Predictions of a model fitted to DFT for possibly hypothetical materials

We ran ML-r2SCAN+rVV10 on triclinic C22H4F8O2 (space group P-1, triclinic) and found that its mh* is 5.5 m₀.

We ran ML-r2SCAN on Sr at infinite dilution in Al and found that its E_sol relative to the pure solute element is 1.71 eV.

When the CaZrxHf1−xO3 (x = 0.75)/BaxPb1−xZrO3 (x = 0.5) interface (substrate: KSbO3(001)) is calculated with an ML model of a dielectric-dependent hybrid + SOC (remark: this method failed a lab check), the conduction band discontinuity ΔEc (positive if higher in the second layer) is -1.14 eV.

We ran ML-r2SCAN+U on the monoclinic MoTlF4 (11-3) surface (space group C2/c, monoclinic) and found that its E_vac − E_VBM is 5.59 eV.

When the AlAs/AlxGa1−xP (x = 0.1875) interface (substrate: AlAs0.375P0.625(001)) is calculated with ML-HSE06 + SOC (remark: this method failed a lab check), the conduction band discontinuity ΔEc (positive if higher in the second layer) is 0.14 eV.

We ran ML-r2SCAN on monoclinic In3P8Pt6S22 (space group P2/c, monoclinic) (at T = 300 K) and found that its lattice contribution to thermal conductivity in the isotopically pure limit is 1.65 W/(m·K).

We ran ML-r2SCAN on a neutral vacant lithium site in orthorhombic Li2Nb (space group Immm, orthorhombic) (Li-rich) and found that its ΔEf is 1.00 eV.

When In on Cd's site in CdMn7Se8 (space group F-43m) is calculated with ML-HSE06 (remark: further charges may be stable), the (+/0) defect level above the top of the valence band is 2.16 eV.

We ran ML-HSE06 on trigonal NpAcCs2Se4 (space group P-3m1, trigonal) and found that its predicted bandgap energy is 1.67 eV.

We ran ML-r2SCAN on MgSn3Al2 (space group I-4m2) and found that its predicted bandgap energy is 0.00 eV.

We ran ML-r2SCAN on Bi2MgSe4 (space group C2/m) and found that its r2SCAN electronic dielectric constant is 10.5.

When the (0001) surface of Pd4Pt5Cu2 (space group P-62m) is calculated with ML-r2SCAN, the work function is 5.45 eV.